# Properties predicted by machine learning for possibly hypothetical materials

ML-r2SCAN run on Hf5N2 [C2/c] finished: resistivity ρ at 300 K = 93 μΩ cm